Surrogate-model predictions

{"formula": "monoclinic hafnium dioxide", "case": "K interstitial defect next to substitutional N on the O site", "xc": "surrogate HSE06", "remark": "shallow levels aren't counted", "(5+/3+) level relative to the valence band maximum [eV]": 1.19}